{"formula": "a-HfO₂ with a Pd₃Ir overlayer, with 4.5 interfacial O atoms per nm²", "xc": "ML-DFT (r2SCAN)", "remark": "a learned potential made the glass", "work of separation W_sep without relaxation [J/m2]": 2.13}
{"formula": "Hf3Cu on amorphous ZrO2", "xc": "ML-DFT (r2SCAN)", "remark": "a learned potential made the glass", "work of separation W_sep without relaxation [J/m2]": 4.21}
{"formula": "a-HfO₂ with a crystalline NbAlN₂ overlayer, with 2 interfacial O atoms per nm²", "xc": "ML-DFT (r2SCAN)", "remark": "a learned potential made the glass", "work of separation W_sep without relaxation [J/m2]": 4.08}
{"formula": "Zr3Sn on amorphous HfO2", "xc": "ML-DFT (r2SCAN)", "remark": "a learned potential made the glass", "work of separation W_sep without relaxation [J/m2]": 2.67}
{"formula": "a-Al₂O₃ with a crystalline NbTiN₂ overlayer", "xc": "ML-DFT (r2SCAN)", "remark": "a learned potential made the glass", "work of separation W_sep without relaxation [J/m2]": 1.27}
{"formula": "a-ZrO₂ with a Rh₃Hf overlayer", "xc": "ML-DFT (r2SCAN)", "remark": "a learned potential made the glass", "work of separation W_sep without relaxation [J/m2]": 2.61}
{"formula": "crystalline BaTaN2 on amorphous ZrO2", "xc": "ML-DFT (r2SCAN)", "remark": "a learned potential made the glass", "work of separation W_sep without relaxation [J/m2]": 2.43}
{"formula": "a-SiO₂ with an Y₃Nb overlayer", "xc": "ML-DFT (r2SCAN)", "remark": "a learned potential made the glass", "work of separation W_sep without relaxation [J/m2]": 3.46}